ZnFe3Ge2 [P6/mmm, #191] was studied in ML-PBEsol, where its estimated energy gap equals 0.00 eV. Ir5NiFe4 [Cmcm, #63] was studied in ML-r²SCAN, where its estimated energy gap equals 0.00 eV. CsMgTaO4 [I-4] was studied in ML-r²SCAN, where its estimated energy gap equals 5.14 eV. TiMgAg2S4 [I-4, #82] was studied in ML-r²SCAN, where its estimated energy gap equals 1.55 eV. Within ML-r²SCAN, NbZr2SmPr2La2Ba [P4/nmm, #129] (remark: 4f levels left out) is found to have an estimated energy gap of 0.00 eV. Al4AgFe3 [P4/mmm, #123] was studied in ML-r²SCAN, where its estimated energy gap equals 0.00 eV. MnBaTe2O7 [Ama2, #40] was studied in ML-r²SCAN, where its estimated energy gap equals 1.36 eV. Hf2Au2O5 [P21/c, #14] was studied in ML-r2SCAN+rVV10, where its estimated energy gap equals 0.16 eV. IrSn2GaMg6Sr [P-3m1, #164] was studied in ML-r²SCAN, where its estimated energy gap equals 0.00 eV. Within ML-r2SCAN+rVV10, InNaGeAs [R-3m, #166] is found to have an estimated energy gap of 0.06 eV. Within ML-r²SCAN, Mg4Zr12C3N13 [R-3m] is found to have an estimated energy gap of 0.00 eV. CuRb4Te3 [I4/mcm, #140] was studied in ML-r2SCAN+rVV10, where its estimated energy gap equals 0.00 eV.